Estimates, from a fitted model

# ML-estimated band gap E_g [electron-volts]; ML-estimated bulk modulus B [gigapascals]
SrBiFO<sub>2</sub> 3.44 57
Cs<sub>3</sub>Sb<sub>1.24</sub>Bi<sub>0.76</sub>F<sub>9</sub> [P-3m1, trigonal] 4.37 20.1
CsTmZn<sub>0.8</sub>Mg<sub>0.2</sub>Se<sub>3</sub> 2.53 28.0
GdTeF 1.62 68
CsFeAsO<sub>4</sub> 2.83 38.5
KBH<sub>2</sub>Cu<sub>2</sub>O<sub>3</sub> 3.24 34.1
Sr<sub>2</sub>Bi<sub>0.98</sub>In<sub>0.02</sub>TaS<sub>6</sub> 1.36 50
Cs2NaV0.94Zr0.06Cl6 2.65 20.8
SbTe3Sn 0.40 34.8
Nd<sub>0.8</sub>Gd<sub>0.2</sub>FO 6.01 126
CdP0.2RbSb0.8 0.50 25.3